ML-r²SCAN+rVV10 gives I41md NbAs(001) on I4/mmm La2BiO2(103), fit 4 (remark: this method failed a lab check) a work of separation of 2.29 J/m². ML-r²SCAN+rVV10 predicts that a film of FeB-type ZrGe(001) on tetragonal SrTiN₂(001) (remark: this method failed a lab check) has a work of separation of 1.23 J/m². ML-r²SCAN+rVV10 predicts that a film of rhombohedral RbTbSe₂(101̄4) on trigonal Pr₂O₃(0001) (remark: this method failed a lab check) has a work of separation of 0.79 J/m². ML-r²SCAN+rVV10 predicts that a film of t-ZrO₂(001) on monoclinic ZrS₃(001) (remark: this method failed a lab check) has a work of separation of 0.33 J/m². ML-r²SCAN+rVV10 predicts that a film of monoclinic Cu₂GeS₃(010) on orthorhombic Cd₂GeAs₄(001) (remark: this method failed a lab check) has a work of separation of 0.61 J/m². ML-r²SCAN+rVV10 predicts that a film of tetragonal ZnSnP₂(110) on chalcopyrite-type ZnSnSb₂(110) (remark: this method failed a lab check) has a work of separation of 1.12 J/m². ML-r²SCAN+rVV10 predicts that a film of tetragonal NbTe₄(100) on cubic GaAs(110) (remark: this method failed a lab check) has a work of separation of 0.37 J/m². ML-r²SCAN+rVV10 gives a film of cubic Na₂S(111) on TiO₂(101) [I4₁/amd] (remark: this method failed a lab check) a work of separation of 0.50 J/m². ML-r²SCAN+rVV10 gives a film of cubic Sc₃InN(110) on cubic YNiBi(110) (remark: this method failed a lab check) a work of separation of 2.02 J/m². ML-r²SCAN+rVV10 gives a film of bct In(001) on cubic Fe(110) (remark: this method failed a lab check) a work of separation of 2.49 J/m². ML-r²SCAN+rVV10 predicts that a film of cubic RuS₂(100) on trigonal ZrSe₂(0001) (remark: this method failed a lab check) has a work of separation of 0.56 J/m². ML-r²SCAN+rVV10 gives a film of cubic SrZrO₃(110) on orthorhombic Ca₂SiO₄(010) (remark: this method failed a lab check) a work of separation of 1.74 J/m². ML-r²SCAN+rVV10 gives Cmcm YSi(111) on I4/mmm TiAl3(101) (remark: this method failed a lab check) a work of separation of 2.49 J/m². ML-r²SCAN+rVV10 gives a film of hexagonal YGa₂(0001) on tetragonal CuGaSe₂(101) (remark: this method failed a lab check) a work of separation of 2.21 J/m². ML-r²SCAN+rVV10 predicts that a film of cubic InSb(110) on SiC(110) [F4̄3m] (remark: this method failed a lab check) has a work of separation of 1.50 J/m². ML-r²SCAN+rVV10 predicts that a film of cubic AlP(110) on cubic HoTl(100) (remark: this method failed a lab check) has a work of separation of 2.38 J/m². ML-r²SCAN+rVV10 predicts that a film of face-centered cubic Au(111) on Cu3Au-type HfIr₃(111) (remark: this method failed a lab check) has a work of separation of 3.56 J/m². ML-r²SCAN+rVV10 predicts that a film of hexagonal WSe₂(0001) on D019 Ti₃Al(0001) (remark: this method failed a lab check) has a work of separation of 1.28 J/m². ML-r²SCAN+rVV10 gives a film of cubic InAs(100) on tetragonal Zr₃GeO₈(001) (remark: this method failed a lab check) a work of separation of 0.64 J/m². ML-r²SCAN+rVV10 gives a film of hexagonal BeO(112̄0) on rock-salt NiO(100) (remark: this method failed a lab check) a work of separation of 1.68 J/m². ML-r²SCAN+rVV10 predicts that a film of CsCl-type ErMg(100) on orthorhombic Ag₂BaSnS₄(001) (remark: this method failed a lab check) has a work of separation of 3.09 J/m². ML-r²SCAN+rVV10 gives a film of trigonal MgI₂(0001) on trigonal Ge₂Sb₂Te₅(0001) (remark: this method failed a lab check) a work of separation of 0.22 J/m². ML-r²SCAN+rVV10 predicts that I41/amd ZrSiO4(100) on Cmce BaB2Se6(001) (remark: this method failed a lab check) has a work of separation of 0.44 J/m². ML-r²SCAN+rVV10 predicts that a film of cubic PbTe(111) on cubic Li₂S(111) (remark: this method failed a lab check) has a work of separation of 0.36 J/m². ML-r²SCAN+rVV10 predicts that a film of α-Li₂O(111) on monoclinic As₂Te₃(100) (remark: this method failed a lab check) has a work of separation of 0.25 J/m². ML-r²SCAN+rVV10 predicts that a film of tetragonal TiSb₂(101) on trigonal AgScSe₂(101̄0) (remark: this method failed a lab check) has a work of separation of 0.96 J/m². ML-r²SCAN+rVV10 gives R-3m BaNiF6(10-10) on F-43m AlP(100) (remark: this method failed a lab check) a work of separation of 2.66 J/m². ML-r²SCAN+rVV10 predicts that P-4m2 InGaAs2(112) [zincblende (110)] on P63/mmc AgAlO2(10-10) (remark: this method failed a lab check) has a work of separation of 0.69 J/m². ML-r²SCAN+rVV10 gives a film of tetragonal Pt₂Si(101) on cubic FeCo(110) (remark: this method failed a lab check) a work of separation of 3.43 J/m². ML-r²SCAN+rVV10 predicts that a film of monoclinic Bi₂In₄S₉(001) on cubic K₂PdCl₆(110) (remark: this method failed a lab check) has a work of separation of 0.35 J/m². ML-r²SCAN+rVV10 gives a film of rhombohedral BaTiO₃(112̄0) on tetragonal BaTiO₃(210) (remark: this method failed a lab check) a work of separation of 2.43 J/m². ML-r²SCAN+rVV10 predicts that a film of orthorhombic Sr₂In₂O₅(100) on half-Heusler YPtSb(100) (remark: this method failed a lab check) has a work of separation of 2.45 J/m².